Predictions of a model fitted to DFT

Ag3Sb gate electrode on a-Al2O3 by ML-r2SCAN (remark: a learned potential made the glass; this method failed a lab check) → metal gate effective work function 4.3 eV
1L-PdSe2 in contact with PdTe2 by ML-r²SCAN+rVV10 → unrelaxed interfacial cleavage energy 0.3 J/m^2
Ge0.46Sc0.42As0.12 glass by ML-r²SCAN with HSE06's shift (remark: a learned potential made the glass; this method failed a lab check) → estimated Tauc optical gap 2.0 eV
BeSiS3 (space group P42/mnm) by ML-HSE06+D3 → formation energy per atom -0.9 eV per atom
β-Al1.25In0.25Ga0.5O3/β-Al1.25Ga0.75O3 on β-AlGaO3(001) by an ML model of a dielectric-dependent hybrid + SOC (remark: this method failed a lab check) → conduction band offset of β-Al1.25Ga0.75O3 with respect to β-Al1.25In0.25Ga0.5O3 0.5 eV
amorphous Si71Y23Al6 oxide by ML-HSE06 (remark: a learned potential made the glass) → estimated energy gap including band tails 5.9 eV
Y5Ir5Ga (space group P2/m) by ML-r2SCAN → estimated E_gap 0.0 eV
rhombohedral Ag3Ca6GaSc12Si2 (space group R-3m, #166) by ML-r2SCAN → bulk modulus B 48 GPa
monoclinic MgV2O6(10-1)/cubic K2Se(110) stack by ML-r²SCAN+rVV10 with HSE06 band edges → valence band offset of MgV2O6 with respect to K2Se -2.7 eV
cubic B2In3Si(1 1 1) (space group Pn-3m, #224) by ML-r2SCAN → workfunction 4.2 eV
monoclinic NbO4Sn (space group Cm, #8), hydrogen at an interstitial site by an ML model of the study of a defect (r²SCAN, against HSE06's band edges) (remark: further charges may be stable) → defect formation energy at mid-gap under the most favorable growth conditions 0.5 eV
U3O8 (space group Cmmm), interstitial U by ML-HSE06 (remark: further charges may be stable) → ε(0/+) − E_v 2.6 eV
Ca3SiSe (space group Pm-3m), (110) surface by ML-PBEsol → specific surface energy 0.7 J/m^2
Mg2SnSiN4 (space group I-42m) by ML-r2SCAN → high-frequency dielectric constant 5.0
rhombohedral CaGa2As2(20-25)/cubic BP(100) by ML-r²SCAN+rVV10 (remark: this method failed a lab check) → work per unit area to separate the interface into two free surfaces 1.6 J/m^2
RbZr4S8 (space group R-3m), neutral S vacancy, S-rich by ML-r²SCAN+rVV10 → E_form 4.0 eV
phosphorus tantalum oxynitride glass (P0.55Ta0.45O1.25N0.833) by ML-r2SCAN (remark: a learned potential made the glass) → formation energy E_f -2.0 eV per atom
junction between GaAsSb (Sb content 12.5%) and GeSn (Sn content 3.125%) on a (110) GaAs substrate by ML-HSE06 + SOC (remark: this method failed a lab check) → valence band offset of GaAs0.875Sb0.125 with respect to Ge0.96875Sn0.03125 -0.4 eV
monoclinic F4V(1 0 0) (space group P21/c, #14) by ML-r²SCAN+U+rVV10 → specific surface energy 0.2 J/m^2
cubic HfLu3Sb4(1 0 0) (space group Pm-3m, #221) by ML-PBEsol → specific surface energy 0.6 J/m^2
junction between InGaAs (In content 50%) and In0.1875Al0.6875Ga0.125As0.125Sb0.875 on a (001) InAs substrate by ML-HSE06 + SOC (remark: this method failed a lab check) → conduction band offset of In0.1875Al0.6875Ga0.125As0.125Sb0.875 with respect to In0.5Ga0.5As 1.3 eV
tetragonal PdPt7Se8 (space group P-4, #81), temperature: 300 by ML-r2SCAN → lattice contribution to the thermal conductivity at 300 K (directional average, single isotope per element, r2SCAN + BTE) 16 W m-1 K-1
rhombohedral OPYZn (space group R-3m, #166), zinc-site lithium by ML-HSE06 (remark: further charges may be stable) → ε(-/0) − E_v 0.0 eV
monoclinic Ag2Ba2CaLa2Mg (space group P21, #4) by ML-r2SCAN → bare plasma frequency ω_pl 1.7 eV
tetragonal Fe8Zn (space group I4/mmm, #139) by ML-r2SCAN → formation energy per atom 0.0 eV per atom
rhombohedral BF2Mg2O3Rb (space group R32, #155) by ML-HSE06 → high-frequency dielectric constant 2.1
monoclinic AuO8RbSe2 (space group C2/m, #12) by ML-r2SCAN → G 14 GPa
Si2N2O(010) (sinoite structure)/Ta(110) interface by ML-r²SCAN+rVV10 with HSE06 band edges → n-type Schottky barrier 3.7 eV
Sr-terminated SrHfO3(101) (orthorhombic perovskite structure)/Cd(0001) interface by ML-r²SCAN+rVV10 with HSE06 band edges → n-type Schottky barrier 2.7 eV
YAlOx glass (Y:Al = 86:14) by ML-r2SCAN (remark: a learned potential made the glass) → low-frequency dielectric constant 17
cubic GeRuTe (space group I-43m, #217) by ML-r2SCAN → static dielectric constant κ 35
monoclinic B2H2O5Sr (space group P21, #4) by ML-r2SCAN → estimated E_gap 6.2 eV